Estimated by a model fitted to DFT

formula & functional & remark & work of separation [J/m²] \\
\hline
Cmcm TiSi2(010) on Pm-3m SrTiO3(100) & ML-estimated r2SCAN+rVV10 & this method failed a lab check: work of separation & 2.03 \\